These calculated values have been blurred a little, so none is exact

compound	space group	system	functional	remark	result
Ge	-	complex of a substitutional In impurity and a substitutional Si impurity	approximate HSE06	-	association energy for In_Ge^-1 + Si_Ge^0 → (In_Ge-Si_Ge)^-1 (positive means attraction) -0.04 eV
α-quartz SiO2	P3221	vacancy of O next to a vacancy of Si	approximate HSE06	a lower state of v_O–v_Si(+2) may be missing; v_O–v_Si(+2) may not be converged	ε(0/+2) − E_v 1.15 eV